Read every value below as a machine-learned estimate of what the stated method would give, not as a calculation or measurement. Some random noise has been added.

For reference, the ML-predicted HSE06 defect-defect binding energy for the nearest-neighbour pair of interstitial Mn and one Ta atom in an interstitial position in HfO2 (P21/c) (remark: all defects neutral) is 0.5 eV.
If ML-predicted HSE06 is used for the first-neighbour pair formed by Ba on the La sublattice and Na at an interstitial site in LaAlO3, the resulting binding energy (energy released when two neutral defects form a neutral pair) is 5.1 eV.
The ML-predicted HSE06 data give the pair stabilization energy (energy saved by combining two neutral defects into a neutral complex) for La2O3 in which a vacant La site has captured the Co_i defect as 5.88 eV.
The table lists the ML-predicted HSE06 defect-pair binding energy for the nearest-neighbour configuration of Ga substituting for Si and the Ga_Si substitutional defect in 3C-SiC (remark: all defects neutral) as about 0.4 eV.
For reference, the ML-predicted HSE06 pair binding energy (energy of the isolated neutral defects minus that of the neutral pair) for one Sb atom in place of a host Zr atom paired with the Zr vacancy at nearest-neighbour distance in monoclinic ZrO2 is about 4.2 eV.
